Surrogate-model predictions for real and hypothetical materials (not simulated directly):

formula & theory & interface energy [J/m^2] \\
\hline
Ta$_2$Si/AlN(0001) & ML-r2SCAN & 2.74 \\